## monoclinic C14F14MnN10 (P21/c)
ML-r2SCAN+rVV10 shifted to the HSE06 gap results
onset of direct absorption at 1 per μm: 4.09 eV

## orthorhombic AlAuS2 (Cmme)
ML-r2SCAN shifted to the HSE06 gap results
onset of direct absorption at 1 per μm: 2.96 eV